Provenance: each value below was estimated by a machine-learned model emulating the named method, and none was calculated or measured. Some random noise has been added.

For reference, the ML-estimated HSE06 Eb for neutral pair from neutral constituents (positive = bound) for Be on Si's site next to Mn on Ge's site in zinc-blende SiGe (F-43m, an ordered alloy) is 1.01 eV.
ML-estimated HSE06 predicts the binding energy (positive if they attract) (between neutral defects) for a defect pair of substitutional B and substitutional Cl in diamond cubic Si to be 1.8 eV.
System: a substitutional Hf atom paired with a substitutional Zn atom in Si; functional: ML-estimated HSE06; binding energy (positive if they attract) (between neutral defects): 1.2 eV.
In the case of Cl on Ge's site next to interstitial Zn in diamond-cubic Ge (Fd-3m), the association energy (energy released on pairing) for neutral pair from neutral constituents from ML-estimated HSE06 is 2.9 eV.
The ML-estimated r2SCAN+rVV10 result for the relaxed separation work (lower of the values for leaving the impurity on the film or on the substrate) of Zr-terminated Zr2SnC(0001) covered first with fluorine impurities at 1.3e15 cm⁻² and then with CuZn(110) (remark: this method has passed no lab check, and failed one on pairs that react) is 0.6 J m⁻².
The short answer is that the ML-estimated HSE06 pair binding energy (isolated defects minus complex) for neutral defects for an Ag<sub>i</sub>-Na<sub>i</sub> pair in C-type Y<sub>2</sub>O<sub>3</sub> is 0.4 eV.
Next is P on O's site next to interstitial Pt in monoclinic ZrO2 (P21/c), where ML-estimated HSE06 puts the binding energy (positive if they attract) (between neutral defects) at 3.8 eV.
The entry for an extra platinum atom between lattice sites at the junction of a-In0.8Nb0.2O1.7 and Si(100) (remark: an idealized interface; a learned potential made the glass) records the ML-estimated r²SCAN segregation energy (minimum dopant energy over interface sites minus its energy within the semiconductor) as -1.10 eV.
